A boron substitutional on gold in Au₂(SeO₃)₂(SeO₄) in #36 was studied in ML-HSE06 hybrid DFT (remark: further charges may be stable), where its transition level above valence band (0/-1) equals 2.21 eV. Within ML-r2SCAN+rVV10, amorphous Ca69Sc31 oxide (remark: a learned potential made the glass) is found to have a formation energy of -3.27 eV/atom. Ca₃Sn₈Ge₄Te₁₅ in #15 (T = 300 K) was studied in ML-r2SCAN+rVV10, where its isotopically pure lattice thermal conductivity equals 0.66 W/(m K). Si₀.₇₉H₀.₂₁ glass (1.953 g/cm3) was studied in ML-r2SCAN+rVV10 (remark: a learned potential made the glass), where its formation energy equals 0.24 eV/atom. BaCu2ThS4 in C2/m was studied in ML-r2SCAN meta-GGA, where its energy of formation equals -1.59 eV/atom. Within ML-r2SCAN+rVV10 with HSE06 band edges, trigonal AlPO₄(0001) with a rhombohedral Sr₃V₂O₈(0001) overlayer is found to have a valence offset (film less substrate) of 0.44 eV. Within ML-r2SCAN+rVV10 with HSE06 band edges, K(110) deposited on YF₃(111) (β-YF3 structure) is found to have an electron barrier of 2.27 eV. The (100) surface of MgGeN₂ (magnesium germanium nitride) in #33 was studied in ML-RPBE, where its adsorption energy of CO by RPBE equals -0.81 eV. Within ML-r2SCAN+rVV10, monolayer HfSe2 on Au(100) is found to have a unrelaxed work of separation of 0.66 J/m². Within ML-HSE06 hybrid DFT, the (010) surface of LiY₈Zn₂HO₁₆ in #65 (from the bulk band edges) is found to have an ionization energy of 6.09 eV. Within ML-r2SCAN with HSE06 band edges, the HfC/AlN(0001̄) metal-semiconductor junction (remark: this method failed a lab check) is found to have an electron barrier of 1.25 eV. The (001) surface of Ba₃AuSn₃ in #44 was studied in ML-r2SCAN meta-GGA, where its surface energy equals 0.32 J/m2.